Surrogate-model predictions

Task: estimate the ML-predicted HSE result for Re migration by the vacancy mechanism in InP [F-43m] (zinc-blende, on In's site, paired with a vacancy of In, charge -2).
Answer: migration barrier 2.15 eV

Q: What does estimated r²SCAN give for interstitial arsenic diffusion in silicon nitride [P6$_{3}$/m, No. 176] (β-phase, charge state +3)?
A: The migration barrier is 0.28 eV.

Task: estimate the surrogate r²SCAN result for O migration by the vacancy mechanism in CoSi2 [Fm-3m] (fluorite-type, on Co's site, paired with a vacancy of Co).
Answer: migration barrier 3.38 eV

Q: What does ML-predicted HSE give for interstitial gold diffusion in yttrium trifluoride [Pnma, No. 62] (orthorhombic, charge state -1)?
A: The migration barrier is 0.93 eV.

Task: estimate the ML-predicted r²SCAN result for Hf migration by the vacancy mechanism in Ni [Fm-3m] (fcc, on Ni's site, paired with a vacancy of Ni).
Answer: migration barrier 1.37 eV

Q: What does ML-estimated r²SCAN give for interstitial carbon diffusion in germania [P4$_{2}$/mnm, No. 136] (rutile, charge state +2)?
A: The migration barrier is 1.47 eV.

Task: estimate the ML-estimated r²SCAN result for Ca migration by the vacancy mechanism in ZrO2 [P42/nmc] (tetragonal, on Zr's site, paired with a vacancy of Zr, charge -6).
Answer: migration barrier 2.98 eV

Task: estimate the ML-predicted HSE result for interstitial scandium diffusion in silicon carbide [P6$_{3}$mc, No. 186] (4H, charge state +1).
Answer: migration barrier 2.67 eV

Task: estimate the ML-estimated r²SCAN result for the magnesium–vacancy pair moving on the germanium sublattice in germanium [Fd$\bar{3}$m, No. 227] (diamond-cubic, charge state -1).
Answer: migration barrier 1.01 eV

Q: What does ML-HSE give for interstitial bismuth diffusion in lanthana [P$\bar{3}$m1, No. 164] (hexagonal, charge state +5)?
A: The migration barrier is 1.73 eV.

Q: What does ML-predicted r²SCAN give for the yttrium–vacancy pair moving on the hafnium sublattice in hafnia [Pca2$_{1}$, No. 29] (polar orthorhombic, charge state -5)?
A: The migration barrier is 2.86 eV.

Q: What does surrogate r²SCAN give for the chlorine–vacancy pair moving on the oxygen sublattice in scandia [Ia$\bar{3}$, No. 206] (bixbyite, charge state +1)?
A: The migration barrier is 2.96 eV.

Q: What does ML-estimated r²SCAN give for interstitial titanium diffusion in zinc sulphide [F$\bar{4}$3m, No. 216] (zinc-blende, charge state 0)?
A: The migration barrier is 1.2 eV.

Task: estimate the ML-r²SCAN result for Fe migration by the interstitial mechanism in Al2O3 [R-3c] (corundum, charge +1).
Answer: migration barrier 2.51 eV

Task: estimate the surrogate r²SCAN result for Sc migration by the vacancy mechanism in Cu [Fm-3m] (fcc, on Cu's site, paired with a vacancy of Cu).
Answer: migration barrier 0.83 eV

Q: What does surrogate r²SCAN give for interstitial arsenic diffusion in silicon [Fd$\bar{3}$m, No. 227] (diamond-cubic, charge state 0)?
A: The migration barrier is 0.31 eV.

Task: estimate the estimated r²SCAN result for C migration by the interstitial mechanism in Y3Al5O12 [Ia-3d] (garnet, charge 0).
Answer: migration barrier 1.41 eV

Task: estimate the ML-r²SCAN result for the tellurium–vacancy pair moving on the phosphorus sublattice in gallium(III) phosphide [F$\bar{4}$3m, No. 216] (zinc-blende, charge state -2).
Answer: migration barrier 3.34 eV

Q: What does ML-estimated r²SCAN give for interstitial tin diffusion in disilicon dinitride oxide [Cmc2$_{1}$, No. 36] (orthorhombic, charge state 0)?
A: The migration barrier is 0.86 eV.

Q: What does surrogate r²SCAN give for interstitial iron diffusion in ordered Hf$_{0.5}$Zr$_{0.5}$O$_{2}$ [Pc, No. 7] (ordered ferroelectric, charge state 0)?
A: The migration barrier is 1.54 eV.

Q: What does ML-predicted r²SCAN give for Ga migration by the vacancy mechanism in LiTaO3 [R3c] (rhombohedral, on O's site, paired with a vacancy of O, charge +1)?
A: The migration barrier is 2.7 eV.

Q: What does estimated HSE give for interstitial manganese diffusion in zinc telluride [F$\bar{4}$3m, No. 216] (zinc-blende, charge state +3)?
A: The migration barrier is 0.88 eV.

Q: What does estimated HSE give for interstitial silicon diffusion in copper(I) oxide [Pn$\bar{3}$m, No. 224] (cuprite, charge state +2)?
A: The migration barrier is 0.75 eV.

Task: estimate the surrogate HSE result for the manganese–vacancy pair moving on the yttrium sublattice in yttrium oxyfluoride [R$\bar{3}$m, No. 166] (rhombohedral, charge state -4).
Answer: migration barrier 2.65 eV